Approximate values: calculated results with some random noise added.

Approximate DFT-HSE06 puts the E_m (3D) for Al-vacancy-assisted migration of Al-site Ti in AlAs (q = -2) at about 1.9 eV.
With exchange and correlation described by approximate r²SCAN (VASP, unrelaxed), the change in n-type Schottky barrier height for the In-for-Si substitution in layer 1 of a-Co₀.₅₀Si₀.₅₀/Si interface sample 1 (site 2, NN: 3 Co + 4 Si) is -0.08 eV.
Note that the approximate r²SCAN+rVV10 unrelaxed interfacial cleavage energy for monolayer α-In₂Se₃ (octahedral In down)/Ti₂CCl₂ is about 0.5 J m-2.
Using approximate DFT-r2SCAN, we find that the impurity-vacancy binding energy (positive for attraction) for Rh-vacancy-assisted migration of Rh-site Mn in Rh is about -0.1 eV.
Density functional theory with approximate DFT-HSE06 puts the E_b (neutral defects, energy cost of separating the pair) for the Hᵢ–V_Si pair in 4H-SiC (remark: v_Si–H_i can rearrange into a lower defect; v_Si can rearrange into a lower defect) at about 4.44 eV.
Result for 1L-GaGeTe/1L-In2Se3-oct (remark: unreliable, as it has next to no gap), approximate r²SCAN+rVV10 with HSE06 band edges level, conduction band offset E_c(top layer) − E_c(bottom layer): 1.69 eV.
Turning to P-4m2 InGaAs2(100) [zincblende (110)] on R-3m RbTbSe2(10-14) (remark: 4f levels left out), the approximate r²SCAN+rVV10 with HSE06 band edges conduction band offset E_c(film) − E_c(substrate) amounts to about -0.79 eV.
System: the Zn_In–W_In pair in cubic In₂O₃; functional: approximate DFT-HSE06; E_b (neutral defects, energy cost of separating the pair): 3.90 eV.
The value we adopt for the approximate DFT-r2SCAN GB segregation energy E_seg per defect of a Σ17(530) grain boundary in Cu with C at interstitial site 2 and O at the tight substitutional site is about -0.68 eV.
